Estimates, from a fitted model

In La0.9Sc0.1N0.94 the ML-estimated formation enthalpy is -1.70 eV atom⁻¹ at room temperature.
In LiY the ML-estimated formation enthalpy is 0.05 eV atom⁻¹ at room temperature.
In Ta2Zn16Sn the ML-estimated formation enthalpy is -0.16 eV atom⁻¹ at room temperature.
In SrMg(CO3)2 the ML-estimated formation enthalpy is -2.44 eV atom⁻¹ at room temperature.
In Nd3CoGaTe7 the ML-estimated formation enthalpy is -1.31 eV atom⁻¹ at room temperature.
In sodium tetrafluorobromate the ML-estimated formation enthalpy is -1.66 eV atom⁻¹ at room temperature.
In KBaH3 [Pm-3m, No. 221] the ML-estimated formation enthalpy is -0.49 eV atom⁻¹ at room temperature.
In PtPb3I4Br6 the ML-estimated formation enthalpy is -0.61 eV atom⁻¹ at room temperature.
In Sm0.9Sc0.1CoO2.982 the ML-estimated formation enthalpy is -2.60 eV atom⁻¹ at room temperature.
In C4PbO9 the ML-estimated formation enthalpy is -1.46 eV atom⁻¹ at room temperature.
In iron monoantimonide the ML-estimated formation enthalpy is -0.09 eV atom⁻¹ at room temperature.
In SrCl2·H2O the ML-estimated formation enthalpy is -1.98 eV atom⁻¹ at room temperature.